Estimates for ideal, clean interfaces

Q: What does ML-r2SCAN+rVV10 give for P63/mmc WS2(0001) on P-43m Cu3TaS4(110)?
A: The work of separation is 0.39 J/m².

Task: estimate the ML-r2SCAN+rVV10 result for the α-V2C(110)/cubic NdSe(100) interface.
Answer: work of separation 2.45 J/m²

Q: What does ML-r2SCAN+rVV10 give for the rhombohedral Bi(0001)/hexagonal Hf5Al3N(0001) interface?
A: The work of separation is 1.83 J/m².

Task: estimate the ML-r2SCAN+rVV10 result for Pm-3m VRh3(110) on P2/c YTaO4(001) (remark: this method failed a lab check: work of separation).
Answer: work of separation 1.65 J/m²